Neural-network predictions for materials that may not exist (not calculations).

compound & space group & functional & remark & result \\
\hline
Rh (100) contact to 1L MoSi$_2$N$_4$ & - & ML-r²SCAN+rVV10 & - & unrelaxed work of separation W$_{sep}$ 0.62 J/m² \\
K on 3C-SiC (001) & - & ML-r²SCAN with HSE06 band edges & this method failed a lab check & n-type barrier height 0.77 eV \\
monoclinic Ba$_2$Ga$_3$Zn & Cm & ML-DFT-r2SCAN & - & predicted bandgap 0.00 eV \\
tetragonal Ca$_2$P$_5$Th$_4$ & I4/mmm & ML-DFT-r2SCAN & - & K$_0$ 87 GPa \\